Estimated by a model fitted to DFT

zinc-blende SiGe [F-43m], nearest-neighbour pair of substitutional B on the Ge site and the Be_Si substitutional defect, an ordered alloy by ML-estimated HSE06 → reaction energy gain for B_Ge(-1) + Be_Si(-2) → B_Ge–Be_Si(-3) -1.07 eV
zinc-blende InP, N_P substitutional defect next to the Sn_In substitutional defect by ML-HSE06 → defect-pair binding energy for N_P(0) + Sn_In(+1) → N_P–Sn_In(+1) -0.08 eV
wurtzite GaN, Li interstitial paired with a N interstitial by estimated HSE06 → charge-neutral pair binding energy 2 eV
monoclinic HfO2, single S atom replacing O next to the P_Hf substitutional defect by surrogate HSE06 → energy lowering upon pairing, P_Hf(-1) + S_O(0) → P_Hf–S_O(-1) 1.41 eV
4H-SiC, Be on Si's site next to interstitial Li by estimated HSE06 → binding energy (positive if they attract) (Be_Si(-1) + Li_i(+1) → Be_Si–Li_i(0)) 1.46 eV
rutile GeO2, nearest-neighbour configuration of Li on the Ge sublattice and the Si_Ge substitutional defect by ML-estimated HSE06 → binding energy, neutral complex from neutral partners 0.44 eV
low quartz (SiO2), Sr on the Si sublattice in the first coordination shell of an interstitial Cu atom by estimated HSE06 → binding energy of the complex formed via Sr_Si(0) + Cu_i(+2) → Sr_Si–Cu_i(+2) 1.93 eV
wurtzite ZnO, substitutional S on the O site adjacent to the O_i defect by surrogate HSE06 → complex binding energy for total charge +4 1.37 eV
β-Ga2O3, Hf_Ga-P_Ga pair by estimated HSE06 → association energy for Hf_Ga(+1) + P_Ga(0) → Hf_Ga–P_Ga(+1) 0.36 eV
anatase TiO2 [I41/amd], nearest-neighbour configuration of one Hf atom in place of a host Ti atom and a single Mg atom replacing Ti by ML-HSE06 → binding energy with the Fermi level at the host's own trapped hole's level 0.01 eV
MgO [Fm-3m], Al_Mg-Ti_Mg pair by ML-predicted HSE06 → binding energy (positive if they attract) (Al_Mg(+1) + Ti_Mg(0) → Al_Mg–Ti_Mg(+1)) 0.07 eV
α-Al2O3, Nb_Al substitution beside a manganese atom occupying an aluminum site by ML-HSE06 → energy gain upon Mn_Al(-1) + Nb_Al(0) → Mn_Al–Nb_Al(-1) 0.44 eV
cubic Sc2O3, N on O's site next to Ti on Sc's site by estimated HSE06 → binding energy (positive if they attract) (N_O(+1) + Ti_Sc(+1) → N_O–Ti_Sc(+2)) 0.16 eV
silicon, interstitial Cl next to interstitial Cr by surrogate HSE06 → binding energy (positive if they attract) (Fermi level at mid-gap) 0.43 eV
InGaZnO4 [P2/m], Fe at a site normally held by Zn as a nearest neighbour of P occupying one O site, an ordered alloy by ML-estimated HSE06 → Fermi-level-dependent binding energy at the valence band's top -1.47 eV
zircon (ZrSiO4), Be replacing a Si atom next to the Zr vacancy by estimated HSE06 → binding energy (positive if they attract) (Fermi level at the valence band's top) 1.35 eV